Estimates for ideal, clean interfaces

When Ni₃Sn₄(001) grown on Nb(110) is calculated with ML-estimated r²SCAN+rVV10, the work of separation (WoS) is 3.2 J/m2. We ran ML-estimated r²SCAN+rVV10 on Ti₂GaN(0001) grown on Ir(111) and found that its work of separation (WoS) is 6.4 J/m2. We ran ML-estimated r²SCAN+rVV10 on Cd(0001) grown on Zr₂Ni(101) and found that its work of separation (WoS) is 2.3 J/m2. We ran ML-estimated r²SCAN+rVV10 on KSmS₂(101̄4) grown on tetragonal PbTiO₃(210) and found that its work of separation (WoS) is 1.3 J/m2. We ran ML-estimated r²SCAN+rVV10 on BeO(112̄0) grown on Rb₂O(110) and found that its work of separation (WoS) is 0.9 J/m2. When Ir(100) grown on InGaSb₂(100) [zincblende (110)] is calculated with ML-estimated r²SCAN+rVV10 (remark: this method failed a lab check: work of separation), the work of separation (WoS) is 3.3 J/m2. We ran ML-estimated r²SCAN+rVV10 on P42/mnm CoGa3(001) on F-43m HfPdSn(100) (remark: this method failed a lab check: work of separation) and found that its work of separation (WoS) is 3 J/m2. We ran ML-estimated r²SCAN+rVV10 on Cu₂SnTe₃(010) grown on TiAl(110) and found that its work of separation (WoS) is 1.7 J/m2. When CoAl(110) on NiSi(210) (MnP structure) is calculated with ML-estimated r²SCAN+rVV10 (remark: this method has passed no lab check, and failed one on pairs that react), the interfacial cleavage energy is 3.5 J/m2. We ran ML-estimated r²SCAN+rVV10 on Fm-3m Co2MnGe(100) on P63/mmc Ti2AlN(10-10) and found that its work of separation (WoS) is 3.4 J/m2. We ran ML-estimated r²SCAN+rVV10 on Pt₂Te₃(0001) grown on NiPS₃(001) (remark: this method failed a lab check: work of separation) and found that its work of separation (WoS) is 0.3 J/m2. We ran ML-estimated r²SCAN+rVV10 on Fm-3m ScS(100) on Fm-3m NaBr(100) (remark: this method failed a lab check: work of separation) and found that its work of separation (WoS) is 0.2 J/m2. When Pd(100) grown on Bi₁₂SiO₂₀(100) is calculated with ML-estimated r²SCAN+rVV10 (remark: this method failed a lab check: work of separation), the work of separation (WoS) is 1.4 J/m2. We ran ML-estimated r²SCAN+rVV10 on K(100) grown on LaPt₂(100) and found that its work of separation (WoS) is 1.2 J/m2. When Fm-3m HgPo(100) on I4/mmm Ba2ZrO4(001) is calculated with ML-estimated r²SCAN+rVV10 (remark: this method failed a lab check: work of separation), the work of separation (WoS) is 0.6 J/m2. We ran ML-estimated r²SCAN+rVV10 on Pm-3m YbIn(100) on P6/mmm NbAu2(11-20) and found that its work of separation (WoS) is 2.8 J/m2.